Estimates for ideal, clean interfaces

crystal, method, remark, result
Pm-3n Mo3Si(110) on P63/m Nb3S4(10-10), ML-r²SCAN+rVV10, -, work of separation (WoS) 2.6 J/m²
ScAlN₂(110) [wurtzite (10-10)]/SiGe(110), ML-r²SCAN+rVV10, -, work of separation (WoS) 1.7 J/m²
ScTe(101̄3)/Co₂B(110), ML-r²SCAN+rVV10, -, work of separation (WoS) 3.5 J/m²
Fe(110) on MgWO4(−111) (wolframite structure), ML-r²SCAN+rVV10, this method failed a lab check: a work of adhesion's change between two substrates, interfacial cleavage energy 1.6 J/m²
Nb₄O₅(101)/Y₅Ge₃(101̄0), ML-r²SCAN+rVV10, -, work of separation (WoS) 3.3 J/m²
Ti₂N(110)/Tl₂O(0001), ML-r²SCAN+rVV10, this method failed a lab check: work of separation, work of separation (WoS) 1.6 J/m²
Fd-3m SrPd2(100) on P-3m1 Sb2Te(0001), ML-r²SCAN+rVV10, -, work of separation (WoS) 1.5 J/m²
R-3m KDyS2(0001) on I4/mmm RbAgO(110), ML-r²SCAN+rVV10, -, work of separation (WoS) 0.4 J/m²